Surrogate-model predictions

| Crystal | Symmetry | System | Theory | Remark | Result |
|---|---|---|---|---|---|
| wurtzite AlN | - | B_Al substitutional defect directly beside Fe occupying one Al site | estimated HSE06 | shallow levels aren't counted | E(0/-1) − E_VBM 3.3 eV |
| monoclinic HfO2 | P21/c | Si on Hf's site next to Te on O's site | ML-HSE06 | shallow levels aren't counted | +4/+2 ionization level above the VBM 1.63 eV |
| α-GaN | - | N monovacancy adjacent to the Hf-on-Ga substitution | ML-predicted HSE06 | shallow levels aren't counted | E(+1/0) − E_VBM 2.41 eV |
| monoclinic ZrO2 | - | Be on Zr's site next to Sc on Zr's site | ML-HSE06 | shallow levels aren't counted | location of ε(0/-1) above the valence band edge 1.09 eV |